{"compound": "CaPtAl₂Si", "space_group": "#107", "method": "ML-DFT-r2SCAN", "shear modulus [GPa]": 53}
{"compound": "Al with B in solid solution (850 K)", "method": "ML-DFT-r2SCAN", "free energy of segregation to grain boundaries [eV]": -0.76}
{"compound": "Ti2TaPtC2Bi", "space_group": "P2/m", "method": "ML-DFT-r2SCAN", "formation energy [eV per atom]": -0.72}
{"compound": "CuHgBe5AlS8", "space_group": "P-42m", "system": "interstitial C", "method": "an ML model of the study of a defect (r2SCAN, against HSE06's band edges)", "remark": "further charges may be stable", "defect's formation energy in mid-gap, under the growth that favours it [eV]": 4.36}
{"compound": "amorphous As24In36Se40", "method": "ML-r2SCAN with HSE06's shift", "remark": "a learned potential made the glass; this method failed a lab check", "estimated Tauc gap [eV]": 0.86}
{"compound": "LaScTc₂", "space_group": "#38", "method": "ML-DFT-r2SCAN", "shear modulus [GPa]": 24.6}
{"compound": "(Al₂O₃)₀.₇₇(SrO)₀.₁₅₉(SiO₂)₀.₀₇₁ glass", "method": "ML-DFT-r2SCAN", "remark": "a learned potential made the glass", "formation energy [eV/atom]": -3.14}
{"compound": "RbGaF₄", "space_group": "#15", "method": "ML-DFT-r2SCAN", "hole mass [m_e]": 10.9}
{"compound": "Be₂Zn₄Ge₆As₉P₃", "space_group": "#5", "method": "ML-DFT-r2SCAN", "mean lattice thermal conductivity with one isotope of each element at 300 K by the Boltzmann equation in r2SCAN [W/(m K)]": 21.3}
{"compound": "Bi₂WO₆", "space_group": "#5", "method": "ML-r2SCANh", "static dielectric constant": 40.2}
{"compound": "CsK₃W₂S₈", "space_group": "#121", "system": "nitrogen-for-sulfur substitution (NS)", "method": "ML-r2SCAN+rVV10 with HSE06 band edges", "remark": "further charges may be stable", "transition level above valence band (0/-1) [eV]": 1.08}
{"compound": "Au with Hg in solid solution (450 K)", "method": "ML-DFT-r2SCAN", "free energy of segregation to grain boundaries [eV]": -0.27}
{"compound": "amorphous Hf63Zr22Sr15 oxide", "method": "ML-r2SCAN+rVV10", "remark": "a learned potential made the glass", "formation energy [eV/atom]": -3.68}
{"compound": "amorphous Hf51Al31Mg18 oxide", "method": "ML-r2SCAN+rVV10", "remark": "a learned potential made the glass", "formation energy [eV/atom]": -3.48}
{"compound": "Zn2HF3", "space_group": "P-3m1", "method": "ML-r2SCAN+U", "bulk modulus [GPa]": 75}
{"compound": "Nb₄SnC₂P", "space_group": "#187", "method": "ML-DFT-r2SCAN", "plasma frequency [eV]": 4.70}